crystal, space group, case, method, remark, result
monoclinic Mn₂Ga₂PdRh₅, Cm, -, ML-r²SCAN, -, average linear thermal expansion coefficient at 300 K 10.3 ppm/°C
PdP, P63/mmc, -, "ML-r2SCAN, quasi-harmonic to first order", -, mean linear thermal expansion coefficient at 300 K from r2SCAN 11.9 ppm/°C
glassy SiB₀.₄₀₈ (2.593 g/cc), -, -, ML-r2SCAN+rVV10, a learned potential made the glass, formation energy E_f 0.31 eV per atom
AlAs(110) (F4̄3m) covered by NdZn(110) (Pm3̄m), -, -, ML-r2SCAN+rVV10, this method failed a lab check, interfacial work of separation 1.88 J m⁻²
interface of LaₓBi₁₋ₓAlO₃ (x = 0.5) with K₀.₅Ag₀.₅Ta₀.₇₅Nb₀.₂₅O₃ (substrate: SrTiO₃(001)), -, -, an ML model of a dielectric-dependent hybrid with spin–orbit coupling, this method failed a lab check, Ev(La₀.₅Bi₀.₅AlO₃) - Ev(K₀.₅Ag₀.₅Ta₀.₇₅Nb₀.₂₅O₃) -0.09 eV
amorphous SiO2/HfO2 with an oxide layer of 50% Al and 50% V, -, -, ML-r²SCAN, a learned potential made the glass; this method failed a lab check; the HfO2 is largely crystalline, ΔVth 0.029 V
monoclinic GeSi₂P₄, Cm, -, ML-r²SCAN, -, bulk modulus K 65 GPa
Al2Zn2Ga2P2S5, Cmc21, Zn on Ga's site, ML-DD-RSH-CAM, further charges may be stable, (0/-1) defect level above the top of the valence band 0.70 eV